Machine-learning estimates for known or invented materials:

cesium scandium cadmium selenide Cs<sub>14</sub>Sc<sub>2</sub>Cd<sub>21</sub>Se<sub>31</sub> (space group P-1) by ML-r²SCAN+rVV10 => predicted least direct gap slope with log volume -1.23 eV
lutetium silver fluoride Lu<sub>2</sub>AgF<sub>8</sub> (space group C2/m) by ML-r²SCAN => predicted least direct gap slope with log volume 0.46 eV
C4H16Ga2MnN4Cl4 (space group C2/c) by ML-r²SCAN+rVV10 => predicted least direct gap slope with log volume 0.65 eV
titanium tin oxide Ti<sub>9</sub>SnO<sub>20</sub> (space group C2/m) by ML-r²SCAN => predicted least direct gap slope with log volume -1.94 eV
rhombohedral MgZrB2O6 (space group R-3c, No. 167) by ML-r²SCAN => predicted least direct gap slope with log volume -2.10 eV
zirconium iodide ZrI<sub>4</sub> (space group P2/c) by ML-r²SCAN+rVV10 => predicted least direct gap slope with log volume 1.99 eV
Lu<sub>2</sub>Te<sub>4</sub>O<sub>11</sub> (space group C2/c) by ML-r²SCAN => predicted least direct gap slope with log volume 1.45 eV
BiO<sub>4</sub>Ta (space group Pcca) by ML-r²SCAN+rVV10 => predicted least direct gap slope with log volume 0.81 eV
Mo9H11AlS2Se (space group P-1) by ML-r²SCAN+rVV10 => predicted least direct gap slope with log volume 0.53 eV
Sr<sub>2</sub>SiO<sub>3</sub>I<sub>2</sub> (space group I4/m) by ML-r²SCAN => predicted least direct gap slope with log volume -2.81 eV
Mg<sub>2</sub>O<sub>5</sub>S (space group C2/m) by ML-r²SCAN => predicted least direct gap slope with log volume -1.92 eV
Ra2OSe (space group P4/nmm) by ML-r²SCAN+rVV10 => predicted least direct gap slope with log volume 2.07 eV
cadmium gold oxide CdAu<sub>2</sub>O<sub>4</sub> (space group I4<sub>1</sub>/a) by ML-r²SCAN => predicted least direct gap slope with log volume -2.29 eV
Rb2MnGeO4 (space group Pc) by ML-r²SCAN+U => predicted least direct gap slope with log volume -1.36 eV
LaAsTe<sub>3</sub> (space group Pna2<sub>1</sub>) by ML-r²SCAN => predicted least direct gap slope with log volume 1.30 eV